Estimates for ideal, clean interfaces

I4/mmm TiGa3(101) grown on C2/m NbTe2(20-1) by ML-predicted r²SCAN+rVV10 → ideal work of separation (W_sep) 1.14 J/m^2
I4/m Ti4O5(101) grown on R-3m LiPb(11-20) by ML-predicted r²SCAN+rVV10 → ideal work of separation (W_sep) 1.72 J/m^2
Pm-3m Ti3AlC(111) on Fm-3m Al(110) by ML-predicted r²SCAN+rVV10 → ideal work of separation (W_sep) 3.04 J/m^2
Pm-3m ThRh3(111) grown on Im-3m Na(100) by ML-predicted r²SCAN+rVV10 → ideal work of separation (W_sep) 1.35 J/m^2
Im-3m W(110) grown on Pm-3m KTaO3(110) by ML-predicted r²SCAN+rVV10 (remark: this method failed a lab check: work of separation) → ideal work of separation (W_sep) 1.79 J/m^2
P6/mmm ThNi2(10-10) on Pm-3m SmRh(111) by ML-predicted r²SCAN+rVV10 → ideal work of separation (W_sep) 3.85 J/m^2
Fd-3m ZnAl2O4(100) on Fm-3m CaS(100) by ML-predicted r²SCAN+rVV10 → ideal work of separation (W_sep) 1.51 J/m^2
Sn(100) in contact with aluminium diboride-structured ScB2(10−11) by ML-predicted r²SCAN+rVV10 (remark: this method has passed no lab check, and failed one on pairs that react) → separation work 1.9 J/m^2
P-3m1 PtTe2(0001) grown on I4/mmm Ba2HfS4(110) by ML-predicted r²SCAN+rVV10 (remark: this method failed a lab check: work of separation) → ideal work of separation (W_sep) 0.31 J/m^2
I41/amd Mo2N(100) grown on P63/mmc Li3As(0001) by ML-predicted r²SCAN+rVV10 (remark: this method failed a lab check: work of separation) → ideal work of separation (W_sep) 1.35 J/m^2
Pm-3m ScPt(110) on I-42m Cu2ZnSiTe4(110) by ML-predicted r²SCAN+rVV10 (remark: this method failed a lab check: work of separation) → ideal work of separation (W_sep) 1.25 J/m^2
Fm-3m Rb2SnCl6(100) grown on Fm-3m LuN(100) by ML-predicted r²SCAN+rVV10 → ideal work of separation (W_sep) 0.24 J/m^2
Fm-3m CrN(100) grown on Fm-3m CaS(100) by ML-predicted r²SCAN+rVV10 → ideal work of separation (W_sep) 0.7 J/m^2
P-3m1 SnSe2(0001) grown on I4/mmm Bi2O2Se(101) by ML-predicted r²SCAN+rVV10 → ideal work of separation (W_sep) 0.35 J/m^2
P-3m1 Ni2In3(01-11) grown on Pm-3m PaIr3(100) by ML-predicted r²SCAN+rVV10 → ideal work of separation (W_sep) 3.22 J/m^2
Pm-3m Sr3SnO(100) grown on Pnma Ru2Si(001) by ML-predicted r²SCAN+rVV10 → ideal work of separation (W_sep) 2.12 J/m^2
P-4m2 AlInAs2(100) [zincblende (110)] grown on I4/mmm Pr2O2Te(103) by ML-predicted r²SCAN+rVV10 → ideal work of separation (W_sep) 0.91 J/m^2
Tl(0001) in contact with rock salt-structured KBr(110) by ML-predicted r²SCAN+rVV10 (remark: this method failed a lab check: a work of adhesion's change between two substrates) → separation work 0.3 J/m^2
P21/m TiS3(10-1) grown on Fd-3m Si(110) by ML-predicted r²SCAN+rVV10 → ideal work of separation (W_sep) 1.64 J/m^2
Zr(0001) in contact with V-terminated cubic perovskite-structured SrVO3(001) by ML-predicted r²SCAN+rVV10 (remark: this method has passed no lab check, and failed one on pairs that react) → separation work 3.63 J/m^2
I41/amd WB(112) grown on Pm-3m TbMg(100) by ML-predicted r²SCAN+rVV10 → ideal work of separation (W_sep) 3.46 J/m^2
P21/m HfTe3(001) grown on F-43m CdSe(100) by ML-predicted r²SCAN+rVV10 (remark: this method failed a lab check: work of separation) → ideal work of separation (W_sep) 0.32 J/m^2
Fm-3m MgSe(100) grown on P-62m CaP(10-10) by ML-predicted r²SCAN+rVV10 → ideal work of separation (W_sep) 1.01 J/m^2
Fm-3m LaH2(110) grown on P63/mmc InSe(0001) by ML-predicted r²SCAN+rVV10 (remark: this method failed a lab check: work of separation) → ideal work of separation (W_sep) 1.14 J/m^2